# Learned estimates of DFT results (not simulated directly)

* Pb(111)/GaTe monolayer: ML-r2SCAN+rVV10 W_ad (unrelaxed) 0.33 J/m^2
* Au(100)/ZrSe3 monolayer: ML-r2SCAN+rVV10 W_ad (unrelaxed) 1.02 J/m^2
* monolayer BiOI on RhTe2: ML-r2SCAN+rVV10 W_ad (unrelaxed) 0.24 J/m^2
* monolayer SnO on Mo(111): ML-r2SCAN+rVV10 W_ad (unrelaxed) 1.83 J/m^2
* TaC(100)/PdSe2 monolayer: ML-r2SCAN+rVV10 W_ad (unrelaxed) 1.49 J/m^2
* TaN(110)/Bi2Te3 monolayer: ML-r2SCAN+rVV10 W_ad (unrelaxed) 2.73 J/m^2
* ZrSiS/MoSi2N4 monolayer: ML-r2SCAN+rVV10 W_ad (unrelaxed) 0.32 J/m^2
* NiAl(110)/Bi2Te3 monolayer: ML-r2SCAN+rVV10 W_ad (unrelaxed) 1.00 J/m^2
* Sn(100)/BiOI monolayer: ML-r2SCAN+rVV10 W_ad (unrelaxed) 0.30 J/m^2
* NbC(100)/ZrS2 monolayer: ML-r2SCAN+rVV10 W_ad (unrelaxed) 1.06 J/m^2
* NbSe2/WS2 monolayer: ML-r2SCAN+rVV10 W_ad (unrelaxed) 0.30 J/m^2
* Ta(111)/PbI2 monolayer: ML-r2SCAN+rVV10 W_ad (unrelaxed) 1.05 J/m^2
* NbC(100)/phosphorene monolayer: ML-r2SCAN+rVV10 W_ad (unrelaxed) 0.92 J/m^2
* TaSe2/WSi2N4 monolayer: ML-r2SCAN+rVV10 W_ad (unrelaxed) 0.31 J/m^2
* ZrN(100)/WSi2N4 monolayer: ML-r2SCAN+rVV10 W_ad (unrelaxed) 0.61 J/m^2
* Nb(110)/ZrNCl monolayer: ML-r2SCAN+rVV10 W_ad (unrelaxed) 0.78 J/m^2
* Cu(111)/PtS2 monolayer: ML-r2SCAN+rVV10 W_ad (unrelaxed) 1.34 J/m^2
* monolayer Sb2Te3 on NiTe2: ML-r2SCAN+rVV10 W_ad (unrelaxed) 0.31 J/m^2
* ZrSiTe/SnSe2 monolayer: ML-r2SCAN+rVV10 W_ad (unrelaxed) 0.26 J/m^2
* TaN(110)/PbI2 monolayer: ML-r2SCAN+rVV10 W_ad (unrelaxed) 2.37 J/m^2
* Al(110)/PtS2 monolayer: ML-r2SCAN+rVV10 W_ad (unrelaxed) 1.01 J/m^2
* Tl(0001)/InSe monolayer: ML-r2SCAN+rVV10 W_ad (unrelaxed) 0.40 J/m^2
* Mg(10-10)/MoSSe monolayer (Se side down): ML-r2SCAN+rVV10 W_ad (unrelaxed) 0.53 J/m^2
* IrTe2/BiOBr monolayer: ML-r2SCAN+rVV10 W_ad (unrelaxed) 0.23 J/m^2
* Cu(111)/HfS2 monolayer: ML-r2SCAN+rVV10 W_ad (unrelaxed) 0.96 J/m^2
* Os(0001)/GaSe monolayer: ML-r2SCAN+rVV10 W_ad (unrelaxed) 0.99 J/m^2
* monolayer WS2 on Mo(111): ML-r2SCAN+rVV10 W_ad (unrelaxed) 1.58 J/m^2
* monolayer MoSSe (S side down) on TaC(100): ML-r2SCAN+rVV10 W_ad (unrelaxed) 0.82 J/m^2
* Sn(100)/α-In2Se3 monolayer (octahedral In down): ML-r2SCAN+rVV10 W_ad (unrelaxed) 0.46 J/m^2
* Al(110)/MoTe2 monolayer: ML-r2SCAN+rVV10 W_ad (unrelaxed) 0.58 J/m^2
* TiS2/PtS2 monolayer: ML-r2SCAN+rVV10 W_ad (unrelaxed) 0.26 J/m^2
* RhTe2/PdS2 monolayer: ML-r2SCAN+rVV10 W_ad (unrelaxed) 0.32 J/m^2